Every entry in this file is a machine-learned estimate of what the listed functional would return, not a calculated or measured result. Some random noise has been added.

Estimated work of separation (relaxed, with the impurity staying on whichever surface gives the lower energy) for Sn (100) on Ta-terminated aluminium diboride-structured TaB2 (0001) with 8.1e14 N atoms per square centimetre trapped beneath the film (remark: this method has passed no lab check, and failed one on pairs that react) (ML-r²SCAN+rVV10): about 1.14 J/m².
The ML-HSE06 data give the pairing energy for neutral pair from neutral constituents (positive = bound) for a defect pair of interstitial Al and a substitutional Ni impurity at the Ge site in rutile GeO2 (No. 136) as 4.1 eV.
Next is Bi on O's site next to Pt on Si's site in Si2N2O (Cmc21), where ML-HSE06 puts the E_bind for neutral pair from neutral constituents (energy released on pairing) at 3.4 eV.
For the best-site segregation energy (interface minus semiconductor interior) of the Au interstitial at the Si (111) face beneath a layer of Rh (fcc) (remark: an idealized interface), ML-r2SCAN yields -2.1 eV.
With ML-r2SCAN, the segregation energy per dopant atom for the Pt/Si (111) interface with substitutional Mg (remark: an idealized interface) is -5.17 eV.
Method: ML-r2SCAN; property: interfacial work of separation; structure: Pb (111) bonded to V-terminated 211 MAX-structured V2AlC (0001) with an amount of B equivalent to 1.22 ML in between (remark: not checked against measurements); value: 1.2 J/m².
ML-r2SCAN predicts the interfacial work of separation for an interface holding 0.13 ML of S between Ni (111) and rutile-structured RuO2 (110) (remark: not checked against measurements) to be 1.0 J/m².
Here the pairing energy (neutral pair from neutral constituents, energy released on pairing) for the F_i–Hf_i complex in 2H-WS2 (#194) is given by ML-HSE06 as 2.70 eV.
For the relaxed adhesion energy (work per area to split the interface, minimized over which surface keeps the impurity) of the Sb (0001)-on-Nb-terminated aluminium diboride-structured NbB2 (0001) interface carrying Cl impurities at 2.8e14 cm⁻² (remark: not checked against measurements), ML-r2SCAN yields 1.0 J/m².
The ML-r²SCAN+rVV10 data give the separation energy per unit area (after relaxation, impurity kept on the side that minimizes the energy) for the TiN (001)/Ta-terminated 211 MAX-structured Ta2AlC (0001) stack with H at 10.2 atoms per nm² between the layers (remark: this method has passed no lab check, and failed one on pairs that react) as 1.0 J/m².
Note that the ML-r2SCAN best-site segregation energy for Zr at an interstitial site at the interface between Pd and Si (111) (remark: an idealized interface) is about -1.8 eV.
The short answer is that the ML-r²SCAN+rVV10 relaxed work of separation (impurity left on the energetically preferred surface) for bixbyite-structured Y2O3 (110) coated with Ir (001), with an amount of C equivalent to 0.20 ML at the boundary (remark: this method failed a lab check: a work of adhesion's change between two substrates) is 1.8 J/m².
ML-HSE06 puts the binding energy (positive if they attract) (between neutral defects) for a pair made of cobalt substituting for tin and bismuth substituting for oxygen (CoSn–BiO) in cassiterite (tin dioxide) at 3.32 eV.
With the ML-HSE06 functional, the binding energy of the complex for neutral defects (positive means attraction) for the Ag_{i}–C_{Zr} pair in zircon (ZrSiO4) works out to about 2.6 eV.
For the Ru (0001)/zircon-structured YVO4 (110) boundary decorated with Mn at a coverage of 0.75 ML (remark: not checked against measurements), ML-r2SCAN gives the relaxed work of adhesion as 1.95 J/m².
